Task: estimate the ML-DFT-r2SCAN result for Sr2CdZnO2Se2 (space group P3m1).
Answer: bulk modulus B0 59 GPa

Task: estimate the ML-DFT-HSE06 result for NaAl(CO3)(OLi)2 (space group R-3).
Answer: predicted energy band gap 6.61 eV